Machine-learning estimates, not calculations

With ML-estimated r²SCAN+rVV10, we obtain for the Mo(111)/RbErS2(0001) interface (remark: this method failed a lab check: work of separation) a separation work of 0.4 J m-2.

Calculations on the CrB(021)/In2Ge2O7(110) interface with ML-estimated r²SCAN+rVV10 (remark: this method failed a lab check: work of separation) yield a separation work of 3 J m-2.

Calculations on P213 RhSi(100) on I4/mmm TiAl3(101) with ML-estimated r²SCAN+rVV10 yield a separation work of 3.2 J m-2.

Calculations on R-3c GaF3(10-14) on Fm-3m CdO(100) with ML-estimated r²SCAN+rVV10 yield a separation work of 0.8 J m-2.